Estimates for ideal, clean interfaces

ML-r2SCAN+rVV10 gives a film of trigonal Ti$_3$O(0001) on rock-salt InTe(111) an ideal work of separation of 2.56 J/m2.
ML-r2SCAN+rVV10 gives a film of orthorhombic CoB(110) on orthorhombic Pt$_2$Ge$_3$(001) an ideal work of separation of 2.93 J/m2.